{"compound": "MnAlBiO6", "space_group": "P-31c, #163", "system": "for T = 300 K", "method": "ML-r2SCAN meta-GGA", "isotope-pure lattice thermal conductivity (LTC) [W m⁻¹ K⁻¹]": 16}
{"compound": "glassy Ni–Al–Nb–W (71 at.% Ni, 13 at.% Al, 10 at.% Nb and 6 at.% W)", "method": "ML-r2SCAN meta-GGA", "remark": "a learned potential made the glass", "formation energy per atom (E_form) [eV per atom]": -0.1}
{"compound": "crystalline Nb3ZrN4 on amorphous SiO2", "method": "ML-r2SCAN meta-GGA", "remark": "a learned potential made the glass; this method failed a lab check", "EWF [eV]": 4.1}
{"compound": "Ag5OF4", "space_group": "I4/m", "system": "neutral F vacancy, F-rich", "method": "ML-r2SCAN meta-GGA", "formation energy [eV]": 2.4}
{"compound": "V2Ca2O7", "space_group": "C2/m, #12", "system": "point defect Cr_{V}, in the growth environment that most promotes this defect", "method": "ML-r²SCAN with HSE06 band edges", "remark": "further charges may be stable", "defect formation energy with EF halfway between the VBM and CBM [eV]": 0.4}
{"compound": "Ti5Si3 on F-terminated diamond(110)", "method": "ML-r2SCAN meta-GGA", "interfacial energy [J/m²]": -3.4}
{"compound": "CoCs2O3", "space_group": "Cmcm, #63", "system": "point defect Cs_{i}", "method": "ML-HSE06 hybrid DFT", "remark": "further charges may be stable", "charge-state transition level (+/0) referenced to the VBM [eV]": 2.5}
{"compound": "melilite-type Be2Nd2GeO7", "method": "ML-HSE06 hybrid DFT", "electronic dielectric constant": 3.4}